CaNiO3 (space group P63/mmc), O migration by the vacancy mechanism, charge: -2, path: the easiest by ML-r2SCAN+U on a learned potential's paths → activation barrier for hopping 1.3 eV
SrZn₂AlGe (space group I4mm), (110)-oriented surface by ML-r2SCAN → vacuum work function 3.5 eV
YS/ZnO (0001̄) by ML-r2SCAN with HSE06 band edges (remark: this method failed a lab check) → ΦBn 0.1 eV
RbAlSiTe₄ (space group I222) by ML-r2SCAN and r2SCAN+rVV10 → static dielectric constant ε0 8
Cs₂LiAsO₄ (space group P1̄) by ML-HSE06 → ε_inf 2.7
CdIn₂SiTe₄ (space group Pbcn), silicon vacancy defect (Vac_Si), growth conditions most conducive to defect formation by ML-r2SCAN with HSE06 band edges (remark: further charges may be stable) → ΔHf (EF = E_VBM + Eg/2) 1.0 eV
MgIn₂S₂Sb₂ (space group R3̄m), (011̄5)-oriented surface by ML-r2SCAN → vacuum work function 4.4 eV
GdLuCo₁₅Si₁₅O₄₈ (space group P1) by ML-r2SCAN+U → formation energy -2.5 eV atom⁻¹
amorphous Al₁₂.₄Ti₁₁.₃Hf₈.₈Zr₂.₈O₆₄.₆ by ML-r2SCAN+rVV10 (remark: a learned potential made the glass) → ρ 5.5 g/cm^3
amorphous SiO₂/HfO₂ stack with an oxide layer whose cations are 50% europium and 50% gadolinium by ML-r2SCAN (remark: a learned potential made the glass; this method failed a lab check; the HfO2 is largely crystalline) → shift in threshold voltage -0.45 V
Mg₂Sn₂As₃P (space group C2), antimony substituting for tin (Sb_Sn) by ML-r2SCAN+rVV10 with HSE06 band edges (remark: further charges may be stable) → (+/0) charge transition level above the VBM 1.3 eV
BaGeRuO₆ (space group P3̄1c) by ML-HSE06 → ε_inf 4.7
RuFeCo₄ (space group C222), (110)-oriented surface by ML-r2SCAN → vacuum work function 4.5 eV
GaAlP₂ (space group I4̄2d), cobalt substituting for gallium (Co_Ga) by ML-HSE06 (remark: further charges may be stable) → (0/-) charge transition level above the VBM 0.3 eV
Y₈Ni₂Pd (space group R3̄), neutral palladium vacancy defect (Vac_Pd), in the palladium-rich limit by ML-r2SCAN → formation energy E_f 2.6 eV
C₁₆H₁₆N₂ (space group C2) by ML-r2SCAN → direction-averaged phonon thermal conductivity of the isotopically pure crystal at 300 K from the Boltzmann transport equation with r2SCAN 1.8 W m⁻¹ K⁻¹
amorphous MoGaGe (atomic ratio Mo:Ga:Ge = 77:6:17) by ML-r2SCAN (remark: a learned potential made the glass) → formation energy per atom 0.2 eV atom⁻¹
Ca3MgGe2 (space group Ibam), (011) surface, from the bulk band edges by ML-r2SCAN → ionisation energy 3.3 eV
monolayer BiOI on 1T-TaS2 by ML-r2SCAN+rVV10 with HSE06 band edges (remark: this method failed a lab check) → ΦBn 0.4 eV
amorphous Zr38Co28B34 by ML-r2SCAN (remark: a learned potential made the glass) → ρ 6.8 g/cm^3
GeTe (112̄0) [R3m] grown on InGaZnO₄ (112̄0) [R3m] by ML-r2SCAN+rVV10 (remark: this method failed a lab check) → work of separation W_sep 0.8 J m-2
InN/Al₀.₃₁₂₅Ga₀.₆₈₇₅N heterojunction (substrate: AlN(0001)) by ML-HSE06 with spin–orbit coupling (remark: this method failed a lab check) → valence-band offset (first layer minus the second layer) 1.1 eV
PdHf15O32 (space group C2) by ML-r2SCAN → estimated band gap 2.1 eV
TaO₂ (100) [P4₂/mnm] deposited on WS₂ (0001) [P6₃/mmc] by ML-r2SCAN+rVV10 with HSE06 band edges (remark: this method failed a lab check) → ΦBn 0.7 eV
Cs₆Rb₂HfZr₃O₁₂ (space group Aea2) by ML-r2SCAN+rVV10 → hole effective mass 5 m_0
amorphous Sn₁₇W₇.₁Ge₆.₈O₆₉ by ML-r2SCAN+rVV10 (remark: a learned potential made the glass) → ρ 5.9 g/cm^3
LaGe on InAlAs2(001) by ML-r2SCAN with HSE06 band edges (remark: this method failed a lab check) → ΦBn 0.2 eV
Mn₂PtGe (space group P4/mmm), (112)-oriented surface by ML-PBEsol → vacuum work function 4.6 eV
CuNbO₄ (space group I4₁md), (100)-oriented surface, from the bulk band edges by ML-HSE06 → ionisation energy 8.1 eV
Y₄GeAs₃ (space group Pm3̄m) by ML-r2SCAN → formation energy -1.5 eV atom⁻¹
Na₂B₂S₅ (space group Pnma) by ML-r2SCANh → static dielectric constant ε0 5.9